Machine-learning estimates, not calculations

Calculations on fluorite-type NiSi2(111) grown on orthorhombic Ag3AsS4(010) with estimated r²SCAN+rVV10 (remark: this method failed a lab check: work of separation) yield a work per unit area to separate the interface into two free surfaces of 1.44 J m⁻².

With estimated r²SCAN+rVV10, we obtain for bcc Nb(100) grown on B27-TiB(101) a work per unit area to separate the interface into two free surfaces of 4.65 J m⁻².